At the ML-r2SCAN+rVV10 with HSE06 band edges level, orthorhombic Ba₅Sb₄(001) on top of tetragonal CdZnTe₂(100) [zincblende (110)], fit 3 shows a valence offset (film less substrate) of 0.9 eV.

According to ML-DFT (r2SCAN), the (102) surface of BaZn₄Si₃ in P4/mmm has a work function of 3.7 eV.

According to ML-DFT (r2SCAN), Ba9Al2Ag3Sb6As3 in P-1 has a mean linear thermal expansion at 300 K of 14 ppm/K.

At the ML-r2SCAN+rVV10 level, SrPb₄Se₅ in P4/nmm shows a mean lattice thermal conductivity with one isotope of each element at 300 K by the Boltzmann equation in r2SCAN of 1.4 W/(m K).

At the ML-r2SCAN+rVV10 level, C₆H₁₈N₂O₆P₂ in P2₁/c shows a mean electron effective mass of 1.3 electron masses.

At the ML-hybrid DFT (HSE06) level, SrAl2O(BO3)2 in R-3c shows an electronic permittivity of 2.3.

At the ML-r2SCAN+rVV10 level, amorphous (TiO₂)₀.₇₃(GeO₂)₀.₂₇ (remark: a learned potential made the glass) shows a formation energy of -2.9 eV/atom.

At the ML-r2SCAN+U level, the (401̄) surface of V₂W₂O₁₁ in C2/m shows an ionization potential of 8.4 eV.